Properties predicted by machine learning for real and hypothetical materials.

ML-r²SCAN run on Mg2ZnP2 (P2_1/m) finished: G = 33 GPa
an ML model of a dielectric-dependent hybrid with spin–orbit coupling run on PbHfO3/Sr0.5Pb0.5ZrO3, coherently strained to (001)-oriented Ba0.5Pb0.5TiO3 (remark: this method failed a lab check) finished: CBO (Sr0.5Pb0.5ZrO3 − PbHfO3) = 1.2 eV
ML-r2SCAN+rVV10 run on KCaLaF5 (C2/c) finished: valence-band hole effective mass = 4 m_0
ML-r²SCAN run on ScAl2CON (R3m) finished: bulk elastic modulus = 197 GPa